Estimated by a model fitted to DFT

| Formula | Functional | Remark | Work of separation per unit area [J/m^2] |
|---|---|---|---|
| cubic InAs(110)/tetragonal CuAlS₂(110) interface | ML-predicted r²SCAN+rVV10 | - | 0.56 |
| hexagonal WB₂(101̄2)/antiperovskite Ti₃AlN(100) interface | ML-predicted r²SCAN+rVV10 | - | 3.94 |
| cubic ScAl₃(111)/rhombohedral CdCl₂(0001) interface | ML-predicted r²SCAN+rVV10 | this method failed a lab check: work of separation | 0.27 |
| cubic LuRh₂(111)/tetragonal HfO₂(100) interface | ML-predicted r²SCAN+rVV10 | this method failed a lab check: work of separation | 2.13 |
| trigonal MgAl₂C₂(0001)/rhombohedral CaPtF₆(011̄2) interface | ML-predicted r²SCAN+rVV10 | - | 2.01 |
| orthorhombic ScGe₂(010)/rhombohedral Zr₃O(101̄1) interface | ML-predicted r²SCAN+rVV10 | - | 3.54 |
| rhombohedral PdCoO₂(011̄5)/cubic Nb₃Ge(100) interface | ML-predicted r²SCAN+rVV10 | - | 4.54 |
| β′-NbRu(101)/tetragonal TeO₂(100) interface | ML-predicted r²SCAN+rVV10 | this method failed a lab check: work of separation | 3.58 |
| fcc Pb(110)/hexagonal WC(112̄0) interface | ML-predicted r²SCAN+rVV10 | - | 2.21 |
| triclinic Te₃SeO₈(001)/monoclinic ZnV₂O₆(101̄) interface | ML-predicted r²SCAN+rVV10 | - | 0.38 |
| Fm-3m RbF(100) on Pnnm FeAs2(001) | ML-predicted r²SCAN+rVV10 | - | 0.55 |
| orthorhombic ZrSi(001)/rhombohedral BaSnF₆(011̄2) interface | ML-predicted r²SCAN+rVV10 | this method failed a lab check: work of separation | 1.71 |